{"formula": "Y₂Cu₃Ga₆", "sg": "#12", "xc": "ML-r²SCAN", "plasma energy [eV]": 4.3}
{"formula": "Cu₃GaSn₄", "sg": "#121", "xc": "ML-r²SCAN", "unscreened plasma frequency ω_p from the r²SCAN functional [eV]": 6.4}
{"formula": "V₃CrHf₄", "sg": "#123", "xc": "ML-r²SCAN", "plasma energy [eV]": 2.9}
{"formula": "ZrCu4Zn8", "sg": "I4/mmm", "xc": "ML-r²SCAN", "plasma energy [eV]": 4.5}
{"formula": "Tm₃MgRh₄", "sg": "#166", "xc": "ML-r²SCAN", "plasma energy [eV]": 4.9}
{"formula": "Sc₃SbPO", "sg": "#11", "xc": "ML-r²SCAN", "plasma energy [eV]": 2.2}
{"formula": "Eu₄HfMg₂Pd₂Pt₂", "sg": "#160", "xc": "ML-r2SCAN+rVV10", "plasma energy [eV]": 2.0}
{"formula": "MgCo2W", "sg": "Fm-3m", "xc": "ML-r²SCAN", "plasma energy [eV]": 3.4}
{"formula": "Ba₂SiAl₃", "sg": "#194", "xc": "ML-r²SCAN", "plasma energy [eV]": 3.2}
{"formula": "Nb3AlC", "sg": "Pm-3m", "xc": "ML-r²SCAN", "plasma energy [eV]": 3.9}
{"formula": "CaHf₂Ir₂", "sg": "#139", "xc": "ML-r²SCAN", "plasma energy [eV]": 3.7}
{"formula": "Sc₈Zr₂O₁₅", "sg": "#68", "xc": "ML-r2SCAN, from the Fermi surface", "average plasma frequency ω_p [eV]": 1.6}
{"formula": "La₂Tm₃Ru₂", "sg": "#33", "xc": "ML-r²SCAN", "plasma energy [eV]": 1.7}
{"formula": "Nb3Ag3P4Pt12W2", "sg": "P1", "xc": "ML-r²SCAN", "plasma energy [eV]": 2.3}
{"formula": "Sr₆Er₉MgZn₂Ge₁₂", "sg": "#2", "xc": "ML-r²SCAN", "plasma energy [eV]": 1.4}
{"formula": "La2Bi5S", "sg": "Cmcm", "xc": "ML-r²SCAN", "plasma energy [eV]": 4.1}
{"formula": "AlPtNi", "sg": "#63", "xc": "ML-r²SCAN", "plasma energy [eV]": 5.0}
{"formula": "SrInCo", "sg": "#62", "xc": "ML-r2SCAN+rVV10", "plasma energy [eV]": 2.1}
{"formula": "Nb₃Fe₄", "sg": "#148", "xc": "ML-r²SCAN", "plasma energy [eV]": 2.7}
{"formula": "La₂AuIn₂", "sg": "#38", "xc": "ML-r²SCAN", "plasma energy [eV]": 2.7}
{"formula": "Y₆PdAs₂", "sg": "#189", "xc": "ML-r²SCAN", "plasma energy [eV]": 2.0}
{"formula": "Zr₂IrPt", "sg": "#6", "xc": "ML-r²SCAN", "plasma energy [eV]": 4.0}
{"formula": "Sr3Ag4Co4", "sg": "Immm", "xc": "ML-r²SCAN", "plasma energy [eV]": 2.6}
{"formula": "Sn2Au5Ge2", "sg": "P-3m1", "xc": "ML-r²SCAN", "plasma energy [eV]": 6.2}